Machine-learning estimates, not calculations

YH2(111) [Fm-3m]/GaP(111)B [F-43m] interface by ML-r²SCAN+rVV10 (remark: this method failed a lab check: work of separation) -> work of separation 2.06 J/m²
TaN(10-10) [P-62m]/FeAs2(001) [Pnnm] interface by ML-r²SCAN+rVV10 (remark: this method failed a lab check: work of separation) -> work of separation 3.46 J/m²